Approximate values from a learned model for materials that may not exist (not first-principles results)

Calculations on Ba8Pt3Zr (R-3m) with ML-r²SCAN+rVV10 yield a ν of 0.308.
Calculations on LaYMg2Si2 (P-3m1) with ML-r²SCAN yield a ν of 0.207.
With ML-r²SCAN, we obtain for Ba2Zn3Ge (Pmm2) a ν of 0.265.
Calculations on Sm2RhAl4Ge2 (I4/mmm) with ML-r²SCAN yield a ν of 0.227.
Calculations on FeRh4Mg2Si (P4/mmm) with ML-r²SCAN yield a ν of 0.276.
With ML-r²SCAN, we obtain for Ta4B3PIr4 (Fmm2) a ν of 0.300.
With ML-r²SCAN+U, we obtain for Ba2FeSO6 (Fmm2) a ν of 0.322.
With ML-r²SCAN, we obtain for Ti4SnP2Se (P-6m2) a ν of 0.259.
Calculations on Pt3Cu2Pd (P-3m1) with ML-r²SCAN yield a ν of 0.350.
With ML-r²SCAN+U, we obtain for CrWF7 (P21) a ν of 0.216.
With ML-r²SCAN+rVV10, we obtain for Ca2NiGe (R3m) a ν of 0.309.
With ML-r²SCAN, we obtain for Y6ScRh2 (C2/m) a ν of 0.310.
Calculations on Sr2PrP6Ir6Pt8 (R3) with ML-r²SCAN yield a ν of 0.338.
With ML-r²SCAN+rVV10, we obtain for CoPTe4 (P2/m) a ν of 0.312.
Calculations on HfMg2Ta5Ti7 (Cmmm) with ML-r²SCAN yield a ν of 0.331.
Calculations on BaFe2Ge2O7 (Imm2) with ML-r²SCAN+U yield a ν of 0.327.
Calculations on Sm(IO3)3 (P21/c) with ML-r²SCAN yield a ν of 0.233.
Calculations on Ag2MnTi2S6 (P-31m) with ML-r²SCAN yield a ν of 0.365.
With ML-r²SCAN, we obtain for Gd4Ti3C4 (P2/m) a ν of 0.257.
Calculations on Y2CoFeGe4 (Amm2) with ML-r²SCAN yield a ν of 0.317.
With ML-r²SCAN+rVV10, we obtain for Sc9Sb3P4N2 (Pmm2) a ν of 0.250.
Calculations on Ba3Si (Pm-3m) with ML-r²SCAN yield a ν of 0.242.
With ML-r²SCAN, we obtain for Ho2Ni2Pd (Cmmm) a ν of 0.370.
With ML-r²SCAN, we obtain for Mn4AgC2Al (P-6m2) a ν of 0.246.
Calculations on Sc4AuSnN2 (P-6m2) with ML-r²SCAN yield a ν of 0.269.
Calculations on Mn11In6Bi2Pt2O11 (Pmmn) with ML-r²SCAN yield a ν of 0.312.
With ML-r²SCAN+rVV10, we obtain for La6Sc6GeSbP4S6 (C2/m) a ν of 0.243.
With ML-r²SCAN, we obtain for Zr3AgGa2 (P4/mmm) a ν of 0.340.
With ML-r²SCAN, we obtain for SRh2ZnGe (I4mm) a ν of 0.333.
With ML-r²SCAN, we obtain for ScTa3Ru4 (Pmmm) a ν of 0.334.
Calculations on AlZr3Nb8 (R3m) with ML-r²SCAN yield a ν of 0.402.
Calculations on Cu2Pt3Ga (P-4m2) with ML-r²SCAN yield a ν of 0.367.